Surrogate-model predictions

{"formula": "quartz (SiO2)", "sg": "P3221", "case": "C-on-Si substitution adjacent to one Be atom in place of a host Si atom", "xc": "ML-predicted HSE06", "association energy for Be_Si(-2) + C_Si(0) → Be_Si–C_Si(-2) [eV]": 0.34}
{"formula": "wurtzite GaN", "sg": "P63mc", "case": "Ta_Ga substitution beside substitutional Ta on the Ga sublattice", "xc": "estimated HSE06", "remark": "shallow levels aren't counted", "+1/0 thermodynamic level (from VBM) [eV]": 2.89}
{"formula": "β-Ga2O3", "case": "Ge_Ga-Nb_Ga pair", "xc": "ML-HSE06", "pair binding energy at total charge +3 [eV]": -0.61}
{"formula": "monoclinic HfO2", "sg": "P21/c", "case": "complex of the Si_Hf substitutional defect and Be at an interstitial site at nearest-neighbour separation", "xc": "surrogate HSE06", "association energy for Si_Hf(0) + Be_i(0) → Si_Hf–Be_i(0) [eV]": 2.04}
{"formula": "zinc-blende InP", "case": "Ga-on-P substitution directly beside a vacant In site", "xc": "surrogate HSE06", "remark": "shallow levels aren't counted", "position of the +1/-1 level above the VBM [eV]": 0.96}
{"formula": "zinc-blende BAs", "case": "Cd on B's site next to interstitial N", "xc": "ML-predicted HSE06", "binding energy, neutral complex from neutral partners [eV]": 0.84}
{"formula": "h-BN", "sg": "P63/mmc", "case": "complex of a Ge_B substitution and a V_N vacancy", "xc": "ML-estimated HSE06", "Fermi-level-dependent binding energy at the valence band's top [eV]": 1.03}
{"formula": "zinc-blende ZnS", "case": "single Sr atom replacing Zn and F at a site normally held by S side by side", "xc": "estimated HSE06", "E_B (neutral) [eV]": 0.94}